# Output of a DFT surrogate for possibly hypothetical materials

formula, symmetry, theory, result
SrZn4Te5, P213, ML-r²SCAN+rVV10, hole mass 0.81 m_e
SrH4Os2O10·2H2O, "C2/c, No. 15", ML-r2SCAN meta-GGA, hole mass 15.2 m_e
Cu2Be7MnGe14Te23, "Immm, No. 71", ML-r²SCAN+rVV10, hole mass 0.35 m_e
RbNa2KO2, Pnnm, ML-r2SCAN meta-GGA, hole mass 6.6 m_e
Na2Ba4RbKCl12, "P63mc, No. 186", ML-r²SCAN+rVV10, hole mass 7.2 m_e
Cu2LiSbS4, "I-42m, No. 121", ML-r2SCAN meta-GGA, hole mass 0.92 m_e
IrNi4V4Ca2O18, "P21/c, No. 14", ML-r2SCAN meta-GGA, hole mass 11.0 m_e
KNa10Li3In3Cl23, P21/m, ML-r2SCAN meta-GGA, hole mass 7.6 m_e
CoSbTe, "P213, No. 198", ML-r2SCAN meta-GGA, hole mass 0.40 m_e
SmTlCs2F6, "Fm-3m, No. 225", ML-r2SCAN meta-GGA, hole mass 1.05 m_e
MoNi7Nd2Li18O27, "Cc, No. 9", ML-r²SCAN+U, hole mass 10.0 m_e
NO2AsF6, "C2/m, No. 12", ML-r²SCAN+rVV10, hole mass 13.1 m_e
MnPSe3, "C2/m, No. 12", ML-r²SCAN+rVV10, hole mass 1.66 m_e
ZrCs2Rb2Te4, "C2/m, No. 12", ML-r²SCAN+rVV10, hole mass 1.32 m_e
CsHf2N3, R-3m, ML-r2SCAN meta-GGA, hole mass 0.79 m_e
NbSi23O48, "P1, No. 1", ML-r2SCAN meta-GGA, hole mass 31.2 m_e
ZrBeNa6Cl12, "I41/amd, No. 141", ML-r2SCAN meta-GGA, hole mass 8.5 m_e
Mo3ZnO8, "Iba2, No. 45", ML-r²SCAN+U, hole mass 2.89 m_e
SrLaPSe, R3m, ML-r²SCAN+rVV10, hole mass 0.94 m_e
Cs2KSm3O6, P-3, ML-r2SCAN meta-GGA, hole mass 3.6 m_e
Ru3HgTlMg6Cl21, "Fddd, No. 70", ML-r²SCAN+rVV10, hole mass 9.5 m_e
OsRbP2O7, "P21/c, No. 14", ML-r²SCAN+U, hole mass 7.9 m_e
C5H7N3S, "P21/c, No. 14", "ML-r²SCAN+rVV10, averaged at 300 K", mean hole mass 5.7 mₑ
Zn2BeO3, Cc, ML-r²SCAN+rVV10, hole mass 1.79 m_e
Ca3(OH)2Cl4, Pnnm, ML-r2SCAN meta-GGA, hole mass 5.7 m_e
Pd(NH3)2(NH2)Br, P21/c, ML-r²SCAN+rVV10, hole mass 4.0 m_e
Ta2Li2O3Cl6, "P-3, No. 147", ML-r2SCAN meta-GGA, hole mass 4.0 m_e
TaTl3O7, "P-1, No. 2", ML-r2SCAN meta-GGA, hole mass 3.03 m_e
Ta2Ba3S8, "P2/m, No. 10", ML-r2SCAN meta-GGA, hole mass 1.06 m_e
SnIn2O5, "P4mm, No. 99", ML-r²SCAN+rVV10, hole mass 2.12 m_e
La3P2N5S2, "I4/mmm, No. 139", ML-r2SCAN meta-GGA, hole mass 0.96 m_e
InAlB6P8, "I41md, No. 109", ML-r2SCAN meta-GGA, hole mass 0.51 m_e